Estimates for ideal, clean interfaces

compound & method & remark & work of separation [J/m²] \\
\hline
hexagonal V$_2$AlC(0001) with a cubic Pd$_3$Sn(111) overlayer & ML-estimated r2SCAN+rVV10 & - & 4.65 \\
cubic PtAl(110) with a cubic ZrIr$_3$(111) overlayer & ML-estimated r2SCAN+rVV10 & - & 3.82 \\
Hf(0001)/TiAl-terminated Ti$_3$AlN(111) (antiperovskite structure) interface & ML-estimated r2SCAN+rVV10 & this method has passed no lab check, and failed one on pairs that react & 3.95 \\
cubic InAs(111)A with a hexagonal HfB$_2$(10-11) overlayer & ML-estimated r2SCAN+rVV10 & this method failed a lab check: work of separation & 1.62 \\
orthorhombic TlI(010) with a TiO$_2$(101) (I4$_1$/amd) overlayer & ML-estimated r2SCAN+rVV10 & - & 0.33 \\
cubic AcH$_2$(111) with a hexagonal Hf(10-10) overlayer & ML-estimated r2SCAN+rVV10 & - & 1.96 \\
tetragonal BaHI(001) with a trigonal BaMg$_2$Sb$_2$(10-11) overlayer & ML-estimated r2SCAN+rVV10 & - & 0.27 \\
monoclinic BiVO$_4$(010) with a cubic RbI(100) overlayer & ML-estimated r2SCAN+rVV10 & - & 0.53 \\
cubic BaO(100) with a tetragonal Cu$_2$HgSiTe$_4$(001) overlayer & ML-estimated r2SCAN+rVV10 & - & 0.63 \\
Pd(001)/ThO$_2$(111) (fluorite structure) interface & ML-estimated r2SCAN+rVV10 & this method failed a lab check: a work of adhesion's change between two substrates & 1.37 \\
orthorhombic Au$_2$O$_3$(100) with a rhombohedral Sb(0001) overlayer & ML-estimated r2SCAN+rVV10 & this method failed a lab check: work of separation & 2.36 \\
orthorhombic Bi$_2$SiO$_5$(110) with a cubic SrHg(110) overlayer & ML-estimated r2SCAN+rVV10 & this method failed a lab check: work of separation & 2.04 \\
Fm-3m Th(111) on F-43m CdTe(110) & ML-estimated r2SCAN+rVV10 & this method failed a lab check: work of separation & 1.52 \\
cubic TbN(100) with a tetragonal ThOS(001) overlayer & ML-estimated r2SCAN+rVV10 & - & 0.59 \\
TiAl(101) on BaO(110) (rock salt structure) & ML-estimated r2SCAN+rVV10 & this method failed a lab check: a work of adhesion's change between two substrates & 1.52 \\
Ce(001) on SiO2(0001) (quartz structure) & ML-estimated r2SCAN+rVV10 & this method failed a lab check: a work of adhesion's change between two substrates & 0.4 \\
cubic CaF$_2$(110) with a cubic Li$_2$AgSb(110) overlayer & ML-estimated r2SCAN+rVV10 & - & 0.93 \\
P21/m TaS3(10-1) on Pnma Ir3Si4(100) & ML-estimated r2SCAN+rVV10 & - & 0.99 \\
tetragonal BaWO$_4$(101) with a hexagonal Co(0001) overlayer & ML-estimated r2SCAN+rVV10 & this method failed a lab check: work of separation & 0.5 \\
P63/mmc Ti2AlC(0001) on Fd-3m Ge(110) & ML-estimated r2SCAN+rVV10 & this method failed a lab check: work of separation & 3.66 \\
cubic ScNiBi(110) with an orthorhombic Pd$_3$S(001) overlayer & ML-estimated r2SCAN+rVV10 & this method failed a lab check: work of separation & 2.3 \\
cubic TiIr$_3$(100) with a cubic HfMo$_2$(111) overlayer & ML-estimated r2SCAN+rVV10 & - & 6.25 \\
orthorhombic Sn$_2$S$_3$(101) with an orthorhombic PtSi(101) overlayer & ML-estimated r2SCAN+rVV10 & this method failed a lab check: work of separation & 0.99 \\
Pm-3m NbIr3(100) on Fd-3m LuRh2(111) & ML-estimated r2SCAN+rVV10 & - & 5.13 \\